non-crystalline Ta-C-N-H (31 at.% C, 27 at.% N and 9 at.% H, balance Ta, 2.580 g/cm3) | ML-r2SCAN+rVV10 (remark: a learned potential made the glass) | Young's modulus 253 GPa